Rough figures, taken from calculations and perturbed at random.

Approximate HSE06 + spin-orbit coupling | the interface of AlSb with InAs grown on In$_{0.25}$Ga$_{0.75}$Sb(001) | electron barrier from the first layer into the second | about -1.4 eV
Method: approximate dielectric-dependent hybrid + spin-orbit coupling; property: electron barrier from the first layer into the second; structure: the interface of β-Al$_{0.25}$Ga$_{1.75}$O$_3$ with β-Ga$_2$O$_3$ grown on β-Ga$_2$O$_3$(001); value: -0.17 eV.
Using approximate HSE06 + spin-orbit coupling, we find that the electron barrier from the first layer into the second for the interface of In$_{0.875}$Ga$_{0.125}$As with InP grown on InP(001) is about 0.5 eV.
In the approximate HSE06 + spin-orbit coupling description of the interface of ZnS$_{0.4375}$Te$_{0.5625}$ with Al$_{0.875}$Ga$_{0.125}$P$_{0.5625}$Sb$_{0.4375}$ grown on InP(110) (remark: this method failed a lab check: barrier for electrons), the electron barrier from the first layer into the second is 0.0 eV.
Within the approximate dielectric-dependent hybrid + spin-orbit coupling approximation, the electron barrier from the first layer into the second for β-Al0.25In0.5Ga1.25O3/β-Ga2O3 on β-Al0.5In0.25Ga1.25O3(−201) takes the value about 0.14 eV.
In approximate HSE06 + spin-orbit coupling, the electron barrier from the first layer into the second associated with Si/Si0.8125Ge0.1875 on Si(001) is 0.0 eV.
Note that the approximate HSE06 + spin-orbit coupling electron barrier from the first layer into the second for the interface of InAs$_{0.5}$P$_{0.25}$Sb$_{0.25}$ with Al$_{0.6875}$Ga$_{0.3125}$As$_{0.1875}$Sb$_{0.8125}$ grown on InAs(001) is 1.0 eV.
For the interface of In$_{0.0625}$Al$_{0.125}$Ga$_{0.8125}$N with In$_{0.1875}$Al$_{0.8125}$N grown on GaN(0001), the approximate HSE06 + spin-orbit coupling electron barrier from the first layer into the second is 0.5 eV.
With the approximate HSE06 + spin-orbit coupling functional, the electron barrier from the first layer into the second for MgSe/ZnSe0.5Te0.5 on InP(001) works out to 0.21 eV.
Checked the approximate HSE06 + spin-orbit coupling electron barrier from the first layer into the second for the interface of Al$_{0.1875}$Ga$_{0.8125}$As$_{0.0625}$Sb$_{0.9375}$ with Al$_{0.5625}$Ga$_{0.4375}$Sb grown on InAs(110) and got about 0.1 eV.
Checked the approximate HSE06 + spin-orbit coupling electron barrier from the first layer into the second for the interface of InAs with Al$_{0.125}$Ga$_{0.875}$As$_{0.1875}$Sb$_{0.8125}$ grown on InAs(001) and got 0.65 eV.
With approximate HSE06 + spin-orbit coupling, the electron barrier from the first layer into the second for the interface of Al$_{0.75}$Ga$_{0.25}$N with Al$_{0.25}$Ga$_{0.75}$N grown on AlN(0001) is about -0.84 eV.
Approximate HSE06 + spin-orbit coupling predicts the electron barrier from the first layer into the second for the interface of Cd$_{0.125}$Zn$_{0.875}$O with ZnO grown on ZnO(10$\bar{1}$0) to be 0.26 eV.
In this work, the electron barrier from the first layer into the second for the interface of Al$_{0.5625}$Ga$_{0.4375}$Sb with InAs grown on InAs(001) at the approximate HSE06 + spin-orbit coupling level is -1.21 eV.
Going by approximate HSE06 + spin-orbit coupling, the electron barrier from the first layer into the second for Ge/Si0.125Ge0.875 on Ge(110) should be about -0.2 eV.
Note on the interface of Ge with Si$_{0.375}$Ge$_{0.625}$ grown on Si(001): electron barrier from the first layer into the second with approximate HSE06 + spin-orbit coupling is about 0.0 eV.
The approximate HSE06 + spin-orbit coupling electron barrier from the first layer into the second for the interface of Al$_{0.125}$Ga$_{0.875}$P$_{0.875}$Sb$_{0.125}$ with In$_{0.375}$Al$_{0.625}$As$_{0.625}$P$_{0.375}$ grown on AlAs$_{0.875}$P$_{0.125}$(001) is -0.1 eV.
The electron barrier from the first layer into the second that approximate dielectric-dependent hybrid + spin-orbit coupling assigns to the interface of β-Al$_{0.5}$Ga$_{1.5}$O$_3$ with β-Al$_{0.75}$In$_{0.25}$GaO$_3$ grown on β-Al$_{0.5}$Ga$_{1.5}$O$_3$($\bar{2}$01) is about 0.03 eV.
